Predictions of a model fitted to DFT (not calculations):

When a-Ti0.7Ge0.17Sr0.13O1.87 is calculated with ML-r2SCAN+rVV10 (remark: a learned potential made the glass), the material density is 4.07 g cm⁻³.